Surrogate-model predictions for possibly hypothetical materials (not simulated directly)

We ran an ML model of the study of adsorption in HSE06+D4 (starting from r2SCAN's structures) on the (11-20) surface of Ti6CuAl (P-6m2) and found that its adsorption energy of H by HSE06+D4 is -1.3 eV. We ran ML-r2SCAN+rVV10 on the (010) facet of triclinic VO(S2O7)(SO4) (P-1, No. 2) and found that its surface energy is 0.2 J/m².